Estimates, from a fitted model

Columns: ML-estimated highest optical phonon frequency [cm⁻¹]; ML-estimated θ_D [K]; ML-estimated atomic volume [Å^3]
Hf0.45Zr0.55SiO4 1028, 650, 10.93
SrEu4PdO7 500, 350, 14.84
Bi2In3Se9 216, 170, 26.8
CaY3 161, 210, 35.7
MnIr2O4 647, 340, 11.69
monoclinic BaAs2O6 (space group P21/c, No. 14) 885, 370, 14.25
Rb2ZnGeS4 435, 210, 27.1
orthorhombic lithium barium phosphate (LiBaPO4) (space group Pna21, No. 33) 1099, 400, 13.45
Fe3H6RbO14S2 2467, 430, 10.52
Cd0.25Zn0.75Cr2S4 401, 350, 18.14
Te2Pb3I2O6 618, 170, 21.2
KAgTe2 162, 150, 31.3
Be2O7Cl6 1106, 220, 18.52
Yb(CoSb3)4 258, 280, 22.2
Cs3VO4 833, 180, 23.3
K2NaGa0.96Cr0.04F6 548, 400, 14.05
TiCS3 998, 270, 19.43
Cs2MgBrF9 610, 190, 18.11
LiTe2O5 796, 300, 13.99
Cs0.75Rb0.25O1.87 1133, 140, 23.8
NiH4Cl2O8 2665, 350, 10.86
Si4Te16Pd3 389, 160, 28.8
SmH6C3O9 3113, 350, 10.35
Y2.71Nb1.29O6.91 801, 500, 13.26
K3EuH6O6 2384, 320, 12.49
SmCuTiAs3 265, 290, 19.03
Ca2NiH6 1758, 530, 9.64
ErSnAu2 151, 170, 20.6
BBrO (space group Pmmn) 1636, 210, 20.4
scandium hexaboride (ScB6) 1286, 810, 9.16
SnS0.71Se0.29 267, 210, 25.0
Pb0.99Ca0.01F2 271, 210, 17.41